Estimates, from a fitted model

ML-estimated formation energy [eV per atom]
MnCu₂RuSO₈, -1.36
LiO₄Tc, -1.70
NbV₂O₆, -2.69
TlGaF₆, -2.46
Mg₃Sb₁.₉Ge₀.₁, -0.48
boron selenide (B₂Se₃), -0.23
Ta₂Te₆Sb₂S₃O₂₉, -1.60
terbium(III) telluride (Tb₂Te₃), -1.60
BaAl₄Br₂O₆, -3.15
BaLa₆OsI₁₂ (R3̄, no. 148), -1.58
zinc hydride (ZnH₂), 0.04
silver arsenide (Ag₃As), 0.03
NH3.68Li0.32ClO4, -0.47
Ta₂O, -1.38
Ce₃Hg₂₂, -0.24
BH₄B₃, -0.08